MgBeGe2As4 [I-4], Mg and Be on each other's sites, charge: 0 by ML-r2SCAN meta-GGA => formation energy of a close antisite pair -0.04 eV